{"compound": "Fe7P4Rh5", "space_group": "#1", "method": "ML-DFT (r2SCAN)", "ρλ product along the least favorable axis [×10⁻¹⁶ Ω m²]": 36.0}
{"compound": "Cu2YZn2", "space_group": "#139", "method": "ML-DFT (r2SCAN)", "ρλ product along the least favorable axis [×10⁻¹⁶ Ω m²]": 10.9}
{"compound": "Ag2SnZn3", "space_group": "#191", "method": "ML-DFT (r2SCAN)", "ρλ product along the least favorable axis [×10⁻¹⁶ Ω m²]": 14.1}
{"compound": "CuNi2Pt", "space_group": "#65", "method": "ML-DFT (r2SCAN)", "ρλ product along the least favorable axis [×10⁻¹⁶ Ω m²]": 8.8}
{"compound": "ZnSn2Sb2", "space_group": "I41/amd", "method": "ML-r²SCAN+rVV10", "ρλ product along the least favorable axis [×10⁻¹⁶ Ω m²]": 348}
{"compound": "Na5Ca8PdPt2Au", "space_group": "R3", "method": "ML-DFT (r2SCAN)", "ρλ product along the least favorable axis [×10⁻¹⁶ Ω m²]": 29.5}
{"compound": "P2Tb3", "space_group": "#62", "method": "ML-DFT (r2SCAN)", "ρλ product along the least favorable axis [×10⁻¹⁶ Ω m²]": 67}
{"compound": "Ba2GePd6", "space_group": "#12", "method": "ML-DFT (r2SCAN)", "ρλ product along the least favorable axis [×10⁻¹⁶ Ω m²]": 37.0}